Surrogate-model predictions

CuAu₃ (110) with a TiIr₃ (110) overlayer; estimated r2SCAN+rVV10; work per unit area to separate the interface into two free surfaces: 4.35 J/m2
sodium selenide (110) with a calcium fluoride (110) overlayer; estimated r2SCAN+rVV10; work per unit area to separate the interface into two free surfaces: 0.58 J/m2
P63/mmc Ru2B3(10-11) on Cmcm Zr3AlN(001); estimated r2SCAN+rVV10; work per unit area to separate the interface into two free surfaces: 4.09 J/m2
P63/mmc Co(10-11) on C2/m Hf2Te(001); estimated r2SCAN+rVV10; work per unit area to separate the interface into two free surfaces: 2.24 J/m2
PrHg (100) with a Pd₃Te₂ (110) overlayer; estimated r2SCAN+rVV10; work per unit area to separate the interface into two free surfaces: 3.08 J/m2
V₃S (100) with a lutetium (10-11) overlayer; estimated r2SCAN+rVV10; work per unit area to separate the interface into two free surfaces: 3.31 J/m2
dicobalt boride (101) with a BaPd (010) overlayer; estimated r2SCAN+rVV10; work per unit area to separate the interface into two free surfaces: 1.97 J/m2
calcium (001) bonded to Hf-terminated strontium hafnate (101); estimated r2SCAN+rVV10 (remark: this method failed a lab check: a work of adhesion's change between two substrates); reversible work per unit area to separate the interface into two free surfaces: 1.15 J/m2
magnesium iodide (0001) with a thorium monophosphide (100) overlayer; estimated r2SCAN+rVV10 (remark: this method failed a lab check: work of separation); work per unit area to separate the interface into two free surfaces: 0.28 J/m2
P63/mmc Ti2InN(0001) on P63mc ZnO(10-10); estimated r2SCAN+rVV10 (remark: this method failed a lab check: work of separation); work per unit area to separate the interface into two free surfaces: 3.31 J/m2
aluminum fluoride (11-20) with a V₃Sb (110) overlayer; estimated r2SCAN+rVV10 (remark: this method failed a lab check: work of separation); work per unit area to separate the interface into two free surfaces: 1.19 J/m2
CuPd(110) on KTaO3(110) (cubic perovskite structure); estimated r2SCAN+rVV10 (remark: this method failed a lab check: a work of adhesion's change between two substrates); reversible work per unit area to separate the interface into two free surfaces: 0.9 J/m2
Nb₆C₅ (11-1) with a PdHg (101) overlayer; estimated r2SCAN+rVV10; work per unit area to separate the interface into two free surfaces: 2.64 J/m2
rubidium hexachloroplumbate (111) with a bismuth selenide (0001) overlayer; estimated r2SCAN+rVV10; work per unit area to separate the interface into two free surfaces: 0.22 J/m2
potassium bromide (100) with a tungsten disilicide (101) overlayer; estimated r2SCAN+rVV10 (remark: this method failed a lab check: work of separation); work per unit area to separate the interface into two free surfaces: 0.35 J/m2
R-3m MgB9N(0001) on Fd-3m Si(100); estimated r2SCAN+rVV10; work per unit area to separate the interface into two free surfaces: 2.52 J/m2
Pnma Ni3B(001) on Fm-3m Au(111); estimated r2SCAN+rVV10; work per unit area to separate the interface into two free surfaces: 3.05 J/m2
zinc silicon arsenide (110) with a ThNiSn (110) overlayer; estimated r2SCAN+rVV10; work per unit area to separate the interface into two free surfaces: 1.68 J/m2
Ga(010) on PtCoO2(01−12) (delafossite structure); estimated r2SCAN+rVV10 (remark: this method has passed no lab check, and failed one on pairs that react); reversible work per unit area to separate the interface into two free surfaces: 2.26 J/m2
magnesium aluminate (100) with a BaNb₇O₉ (001) overlayer; estimated r2SCAN+rVV10 (remark: this method failed a lab check: work of separation); work per unit area to separate the interface into two free surfaces: 1.94 J/m2
R-3m B13C2(0001) on Pmc21 AlInN2(010) [wurtzite (10-10)]; estimated r2SCAN+rVV10 (remark: this method failed a lab check: work of separation); work per unit area to separate the interface into two free surfaces: 3.16 J/m2
Cmcm ZrSi2(010) on Fd-3m MgCu2(100); estimated r2SCAN+rVV10; work per unit area to separate the interface into two free surfaces: 2.85 J/m2
BaMg₂Sb₂ (0001) with a Ni₃Sn₄ (20-1) overlayer; estimated r2SCAN+rVV10 (remark: this method failed a lab check: work of separation); work per unit area to separate the interface into two free surfaces: 1.25 J/m2
Ta₂AlC (0001) with a titanium (10-11) overlayer; estimated r2SCAN+rVV10; work per unit area to separate the interface into two free surfaces: 5.07 J/m2